To the reader: each result here is what a machine-learned model estimates the named functional would give, not a calculation or measurement. Some random noise has been added.

With exchange and correlation described by ML-estimated HSE06, the E_b (positive means attraction) for neutral defects for substitutional Nb paired with substitutional In in Si is about 1.9 eV.
Entry for Ga on Si's site next to interstitial Pt in diamond cubic Si (Fd-3m): ML-estimated HSE06 binding energy (energy cost of separating the pair) for neutral pair from neutral constituents = 1.67 eV.
The ML-estimated HSE06 prediction for the total binding energy of a vacancy with three Mg and one S on neighbouring lattice sites in Si (remark: all defects neutral) is about 6.7 eV.
The attachment energy (one extra neutral interstitial joining a neutral cluster, positive if bound) obtained with ML-estimated HSE06 for the complex formed when an interstitial Zn atom joins a vacancy with one In on neighbouring lattice sites in diamond-cubic Ge (Fd-3m) is 3.4 eV.
Within the ML-estimated HSE06 approximation, the stepwise interstitial binding energy for diamond cubic Si containing Sc at an interstitial site attached to the vacancy-centred Mg3V cluster (remark: all defects neutral) takes the value 2.33 eV.
The entry for diamond-cubic Ge (Fd-3m) containing the Fe_i defect attached to a vacancy decorated with one Ga on adjacent substitutional sites records the ML-estimated HSE06 neutral-interstitial binding energy as 3.6 eV.
What does ML-estimated HSE06 give for the complex binding energy (neutral defects, positive if bound) of interstitial N next to interstitial W in diamond-cubic Ge (Fd-3m)? 2.16 eV.
With exchange and correlation described by ML-estimated HSE06, the Eb for neutral pair from neutral constituents (energy cost of separating the pair) for the S–Ga complex (S_i–Ga_Si) in diamond cubic Si (Fd-3m, no. 227) is 0.3 eV.
According to ML-estimated HSE06, the pairing energy (positive if bound) for neutral defects for a B-for-Ge substitution next to a Ni-for-Ge substitution in zinc blende Si0.5Ge0.5 (F-43m, alloy with ordered site occupancy) equals 0.1 eV.
Entry for Ru on Si's site next to interstitial Au in zinc-blende SiGe (F-43m, an ordered alloy): ML-estimated HSE06 E$_{bind}$ (positive = bound) for neutral pair from neutral constituents = 2.01 eV.
For the complex formed when an interstitial Mn atom joins a dopant-vacancy complex of composition P2V in diamond-cubic Ge (Fd-3m), ML-estimated HSE06 gives the trapping energy (energy released when the neutral cluster binds one more neutral interstitial) as 3.77 eV.
ML-estimated HSE06 puts the trap binding energy (last interstitial only, all species neutral, positive if trapped) for Au at an interstitial site trapped by a cluster of four B substituted next to a vacancy in germanium at 4.5 eV.
The table lists the ML-estimated HSE06 interstitial binding energy (relative to the existing neutral cluster and a distant neutral interstitial, positive if bound) for a vacancy whose nearest neighbours include one Mg in Ge after capturing the O interstitial as 1.9 eV.
The complex binding energy for neutral defects (energy released on pairing) obtained with ML-estimated HSE06 for the selenium-tantalum pair (Se_Si–Ta_Si) in Si is 1.5 eV.
Within ML-estimated HSE06, the complex binding energy for neutral defects (energy cost of separating the pair) for the scandium-tin pair (ScSi–SnSi) in Si comes to 0.7 eV.
Our ML-estimated HSE06 estimate of the overall cluster binding energy (all species neutral, positive when more stable than the fully separated parts) for a vacancy whose nearest neighbours include one Zn and two In in diamond-cubic Ge (Fd-3m) is 3.0 eV.
Using ML-estimated HSE06, we find that the binding energy Eb for neutral defects (positive if bound) for the O-S pair (Oᵢ–Sᵢ) in elemental silicon-I is 0.7 eV.
For reference, the ML-estimated HSE06 complex binding energy (isolated defects minus complex) for neutral pair from neutral constituents for Cl on Ge's site next to interstitial Cr in diamond-cubic Ge (Fd-3m) is 2.02 eV.
